Values estimated by a neural network (not calculations):

C₂GaLa₄N in P6̄m2 by ML-r2SCAN → product of resistivity and mean free path 34 ×10⁻¹⁶ Ω m²
As₃CrCu₃F₂₅Rb₆ in C2 by ML-r2SCAN+U shifted to the HSE06 gap → static index of refraction (electronic only) 1.55
InAs0.5P0.5/In0.8125Al0.1875As0.8125P0.1875 on In0.75Al0.25As(001) by ML-HSE06+SOC → estimated energy gap of the second layer 0.9 eV
CrPt2Ag in P63/mmc by ML-r2SCAN → magnetic polarization J 0.00 T